Surrogate-model predictions for real and hypothetical materials.

Ca₂ZnSn₂ in C2/m, #12 / ML-DFT-r2SCAN / B0: 45.5 GPa
MgInAl in C2/m, #12 / ML-DFT-r2SCAN / estimated energy gap: 0.00 eV